{"compound": "a-TiNbSiOx (Ti:Nb:Si = 51:27:22)", "method": "ML-r2SCAN", "remark": "a learned potential made the glass", "dielectric constant κ (static)": 18.1}
{"compound": "amorphous Zn41W31Ge21Si7 oxide", "method": "ML-r2SCAN", "remark": "a learned potential made the glass", "dielectric constant κ (static)": 9.7}
{"compound": "a-Ge–Si–Sb–S (30 at.% Ge, 11 at.% Si, 31 at.% Sb and 28 at.% S)", "method": "ML-r2SCAN", "remark": "a learned potential made the glass", "dielectric constant κ (static)": 21.2}
{"compound": "amorphous Si56La44 oxide", "method": "ML-r2SCAN", "remark": "a learned potential made the glass", "dielectric constant κ (static)": 12.6}
{"compound": "amorphous Si37Ga22Se41", "method": "ML-r2SCAN", "remark": "a learned potential made the glass", "dielectric constant κ (static)": 12.1}
{"compound": "In–Ge metallic glass (84 at.% In and 16 at.% Ge)", "method": "ML-r2SCAN", "remark": "a learned potential made the glass", "dielectric constant κ (static)": 24.7}
{"compound": "amorphous Si48K26Ni21Ti5 oxide", "method": "ML-r2SCAN", "remark": "a learned potential made the glass", "dielectric constant κ (static)": 6.54}
{"compound": "a-SiGaInOx (Si:Ga:In = 41:33:26)", "method": "ML-r2SCAN", "remark": "a learned potential made the glass", "dielectric constant κ (static)": 8.7}
{"compound": "amorphous Ag59Ba41 oxide", "method": "ML-r2SCAN", "remark": "a learned potential made the glass", "dielectric constant κ (static)": 16.8}
{"compound": "amorphous Al69B13Ti13Si5 oxynitride with 43% N", "method": "ML-r2SCAN", "remark": "a learned potential made the glass", "dielectric constant κ (static)": 10.5}
{"compound": "a-Al-Zr-Y-La-O-N (cation ratio Al:Zr:Y:La = 50:32:12:6, N/(N+O) = 0.46)", "method": "ML-r2SCAN", "remark": "a learned potential made the glass", "dielectric constant κ (static)": 18.0}
{"compound": "amorphous Se58Ga42 oxide", "method": "ML-r2SCAN", "remark": "a learned potential made the glass", "dielectric constant κ (static)": 8.5}
{"compound": "amorphous Ca60Al23Zr17 oxide", "method": "ML-r2SCAN", "remark": "a learned potential made the glass", "dielectric constant κ (static)": 13.8}
{"compound": "a-TaGeAlOx (Ta:Ge:Al = 41:33:26)", "method": "ML-r2SCAN", "remark": "a learned potential made the glass", "dielectric constant κ (static)": 10.5}
{"compound": "a-GaZnScAlOx (Ga:Zn:Sc:Al = 43:26:23:8)", "method": "ML-r2SCAN", "remark": "a learned potential made the glass", "dielectric constant κ (static)": 13.3}
{"compound": "amorphous silicon lanthanum zirconium boron oxide (La/(Si+La+Zr+B) = 0.09, Zr/(Si+La+Zr+B) = 0.08, B/(Si+La+Zr+B) = 0.07)", "method": "ML-r2SCAN", "remark": "a learned potential made the glass", "dielectric constant κ (static)": 5.85}